Cs2PbNpS4 [#33] by ML-r2SCAN shifted to the HSE06 gap → Δn at 589 nm 0.33
C14H18FAgSe3 [#2] by ML-r2SCAN+rVV10 shifted to the HSE06 gap → birefringence in the long-wavelength limit 0.216